Estimates from a network trained on simulations for materials that may not exist (not calculations)

compound, symmetry, functional, mdh* [m₀]
C5H6N4OS, C2/c, ML-r2SCAN+rVV10, 7.6